Estimated by a model fitted to DFT

Crystal	Symmetry	Case	Functional	Result
ZnTe	F-43m	S migration by the interstitial mechanism, zinc-blende, charge +2	estimated r2SCAN	diffusion barrier 0.74 eV
HfSiO4	-	+1 state of N interstitial, zircon-type	ML-estimated r2SCAN	migration energy 1.94 eV
rutile TiO2	-	Sb_Ti–V_Ti pair, q = -3	ML-estimated r2SCAN	energy barrier for diffusion (excluding formation) 2.34 eV
CdTe	-	interstitial Mo atom, q = +1, zinc-blende	ML-estimated HSE06	hopping barrier for long-range diffusion 0.83 eV
Al2O3	R-3c	W_Al–V_Al complex in the -2 charge state, corundum	ML-predicted HSE06	energy barrier for diffusion (excluding formation) 2.84 eV
SiGe, ordered as zinc blende (the real alloy is random)	-	Cu(i)^-1	ML-predicted HSE06	energy barrier for diffusion (excluding formation) 0.71 eV